Surrogate-model predictions

{"formula": "α-Al2O3", "case": "Ag_Al substitutional defect in the first coordination shell of the Cu_Al substitutional defect", "xc": "ML-HSE06", "E_B (neutral) [eV]": 0.71}
{"formula": "rutile TiO2", "case": "nearest-neighbor pair of a Nb_Ti substitution and carbon substituting for oxygen", "xc": "ML-HSE06", "binding energy (positive if they attract) (C_O(-2) + Nb_Ti(+1) → C_O–Nb_Ti(-1)) [eV]": 0.3}
{"formula": "α-quartz SiO2", "case": "C on Si's site next to Nb on Si's site", "xc": "ML-estimated HSE06", "binding energy of the complex formed via C_Si(0) + Nb_Si(-1) → C_Si–Nb_Si(-1) [eV]": 1.49}
{"formula": "bixbyite In2O3", "case": "Zn on In's site next to interstitial Fe", "xc": "ML-HSE06", "energy lowering upon pairing, Zn_In(-1) + Fe_i(+2) → Zn_In–Fe_i(+1) [eV]": 1.55}
{"formula": "monoclinic HfO2", "case": "Y on Hf's site next to interstitial Be", "xc": "ML-HSE06", "binding energy (positive if they attract) (between neutral defects) [eV]": 3.81}
{"formula": "rhombohedral LaAlO3", "case": "first-neighbour pair formed by substitutional Ag on the La site and Be on the La sublattice", "xc": "surrogate HSE06", "binding energy of the pair in charge state +1 [eV]": 1.02}
{"formula": "diamond", "case": "N on C's site next to interstitial Ni", "xc": "estimated HSE06", "binding energy (positive if they attract) (N_C(+1) + Ni_i(+1) → N_C–Ni_i(+2)) [eV]": -1.05}
{"formula": "zinc-blende SiGe", "sg": "F-43m", "case": "N on Ge's site next to a vacancy of Si, an ordered alloy", "xc": "ML-HSE06", "binding energy for E_F pinned at mid-gap [eV]": 1.72}
{"formula": "diamond cubic Si", "sg": "Fd-3m", "case": "substitutional As on the Si site with a single Na interstitial as its nearest neighbour", "xc": "ML-estimated HSE06", "complex binding energy, As_Si(+1) + Na_i(+1) → As_Si–Na_i(+2) [eV]": -0.46}
{"formula": "3C-SiC", "case": "C_i interstitial beside a gallium atom occupying a carbon site", "xc": "estimated HSE06", "binding energy with the Fermi level at the valence band's top [eV]": 1.75}
{"formula": "wurtzite AlN", "sg": "P63mc", "case": "substitutional P on the Al site adjacent to Ga at a site normally held by N", "xc": "ML-predicted HSE06", "energy released by the reaction Ga_N(+2) + P_Al(+2) → Ga_N–P_Al(+4) [eV]": -0.58}
{"formula": "zircon-type HfSiO4", "case": "complex of Ti at a Hf site and a Co_i interstitial", "xc": "ML-HSE06", "neutral binding energy [eV]": 2.78}